Lu₃ScO₆(301) surface (I222) by ML-r²SCAN -> γ_surf 1.45 J m-2